Neural-network predictions for real and hypothetical materials (not simulated directly):

C20H14MgN16S2 (P-1); ML-r2SCAN+rVV10; splitting of the top two valence bands: 0.019 eV
Sm2Ge3TeRh4 (P4mm); ML-r2SCAN; average sound velocity: 2.69 km/s